Surrogate-model predictions

{"compound": "rhombohedral NaHoS2(0001) with an orthorhombic YGe3(010) overlayer", "method": "ML-predicted r2SCAN+rVV10", "remark": "this method failed a lab check: work of separation", "work of separation [J/m²]": 1}
{"compound": "Pm-3m PdCu3(110) on F-43m ZnS(100)", "method": "ML-predicted r2SCAN+rVV10", "remark": "this method failed a lab check: work of separation", "work of separation [J/m²]": 1.8}
{"compound": "tetragonal zinc tin antimonide (110) with a hexagonal tungsten carbide (11-20) overlayer", "method": "ML-predicted r2SCAN+rVV10", "remark": "this method failed a lab check: work of separation", "work of separation [J/m²]": 2}
{"compound": "barium oxide (110) with an aluminum(111) overlayer", "method": "ML-predicted r2SCAN+rVV10", "remark": "this method failed a lab check: a work of adhesion's change between two substrates", "work of separation [J/m²]": 1.4}
{"compound": "cubic platinum(111) with a tetragonal zirconium trialuminide (001) overlayer", "method": "ML-predicted r2SCAN+rVV10", "work of separation [J/m²]": 5.1}
{"compound": "tetragonal strontium molybdate (112) with a hexagonal lithium nitride (10-10) overlayer", "method": "ML-predicted r2SCAN+rVV10", "work of separation [J/m²]": 0.7}
{"compound": "tantalum carbide (110) with a sodium(110) overlayer", "method": "ML-predicted r2SCAN+rVV10", "remark": "this method has passed no lab check, and failed one on pairs that react", "work of separation [J/m²]": 1.8}
{"compound": "orthorhombic RuAl2(001) with a monoclinic ditellurium pentoxide (100) overlayer", "method": "ML-predicted r2SCAN+rVV10", "work of separation [J/m²]": 3.2}